Approximate values from a learned model for real and hypothetical materials:

With ML-r2SCAN+rVV10, we obtain for AsGaRa3S3 in P6_3/mmc a shear modulus G of 20.9 GPa. With ML-r2SCAN+rVV10, we obtain for an isolated Bi solute atom in antimony (Sb) in C2/m a heat of solution ΔH_sol from the pure element of 0.14 eV. Calculations on hexagonal MoSe2(0001) grown on tetragonal CuGaSe2(101) with ML-r2SCAN+rVV10 with HSE06 band edges yield a valence band offset ΔEv (positive if lower in the substrate) of 0.07 eV. Calculations on amorphous Hf60N21Mo19 oxide with ML-r2SCAN with HSE06's shift (remark: a learned potential made the glass; this method failed a lab check) yield a predicted band gap energy by the Tauc method of 3.87 eV. With ML-r2SCAN+rVV10, we obtain for TlAgCu2Br4 in I222 a CBM effective mass of 0.96 m_e. With ML-r2SCAN, we obtain for crystalline Fe3Ta on amorphous HfSiO4 (remark: a learned potential made the glass) a rigid work of separation of 2.11 J/m². With ML-r2SCAN+rVV10 with HSE06 band edges, we obtain for Pd(111) bonded to Ca-terminated CaZrO3(010) a Schottky barrier to the conduction band of 2.70 eV. With ML-r2SCAN, we obtain for a (100)-oriented As3O16PRb3Y3 surface in C2 a valence band maximum below the vacuum level of 5.57 eV. With ML-RPBE, we obtain for a (010)-oriented AsCsPd surface in P2_1/c a RPBE adsorption energy of O of 0.42 eV. Calculations on Si0.38Ge0.37Zn0.25O1.75 glass with ML-r2SCAN+rVV10 (remark: a learned potential made the glass) yield a dens. of 3.48 g/cm^3. With ML-r2SCAN+rVV10, we obtain for (PO)F·3HF in Cc a shear modulus G of 6.6 GPa. With ML-r2SCAN, we obtain for a (211)-oriented Ca2Ge2Ta surface in P4/mbm a work function Φ of 3.30 eV.